Estimated by a model fitted to DFT

Compound & Theory & Remark & Work of interfacial separation [J/m^2] \\
\hline
P4/mmm NbIr(100) on Cmc21 Sr2Nb2O7(010) & estimated r2SCAN+rVV10 & this method failed a lab check: work of separation & 2.7 \\
CaF$_2$ (111) covered by HfSe$_2$ (0001) & estimated r2SCAN+rVV10 & - & 0.3 \\
V$_2$GaC (10-10) covered by TiRu (100) & estimated r2SCAN+rVV10 & - & 3.4 \\
Im-3m Fe(100) on F-43m SiGe(110) & estimated r2SCAN+rVV10 & this method failed a lab check: work of separation & 3.6 \\
Bi$_2$O$_2$Te (103) covered by PdCoO$_2$ (01-12) & estimated r2SCAN+rVV10 & this method failed a lab check: work of separation & 1.1 \\
Rb$_2$PbCl$_6$ (110) covered by Th (100) & estimated r2SCAN+rVV10 & this method failed a lab check: work of separation & 2.8 \\
P-6m2 NbN(10-10) on Pm-3m Ti3AlC(100) & estimated r2SCAN+rVV10 & - & 4.4 \\
Im-3m W(111) on Pm-3m TlBr(110) & estimated r2SCAN+rVV10 & this method failed a lab check: work of separation & 1.3 \\
Cmcm YSi(111) on I4/mmm In(001) & estimated r2SCAN+rVV10 & - & 1.4 \\
Cs$_2$PbCl$_6$ (110) covered by GaP (110) & estimated r2SCAN+rVV10 & - & 0.5 \\
Lu (10-11) covered by SiTe$_2$ (10-10) & estimated r2SCAN+rVV10 & - & 2.8 \\
Si (100) covered by ZnAl$_2$Se$_4$ (001) & estimated r2SCAN+rVV10 & - & 0.9 \\